Machine-learning estimates, not calculations

crystal	space group	case	method	result
α-Al2O3	R-3c	C on Al's site next to P on Al's site	surrogate HSE06 hybrid DFT	Eb for neutral defects (energy released on pairing) 2.81 eV
indium monophosphide	-	F_P-N_P complex	ML-HSE06 hybrid DFT	Eb for neutral defects (energy released on pairing) 0.4 eV
4H-carborundum	-	Ge_C-O_C complex	ML-predicted HSE06 hybrid DFT	Eb for Fermi level in the middle of the gap (energy released on pairing) 0.28 eV
ordered Hf0.5Zr0.5O2	#7	Se_O-V_Zr complex, compositionally ordered alloy	ML-HSE06 hybrid DFT	Eb for neutral defects (energy released on pairing) 5.52 eV
gallium mononitride	-	Nb_Ga-V_N complex	ML-predicted HSE06 hybrid DFT	Eb for Fermi level at the conduction band minimum (energy released on pairing) 2 eV
monoclinic hafnium(IV) oxide	-	C_Hf-Cr_i complex	surrogate HSE06 hybrid DFT	Eb for C_Hf⁰ + Cr_i⁺³ -> (C_Hf–Cr_i)⁺³ (energy released on pairing) 1.96 eV
aluminium nitride	-	As_N-C_N complex	ML-estimated HSE06 hybrid DFT	Eb for neutral defects (energy released on pairing) 0.74 eV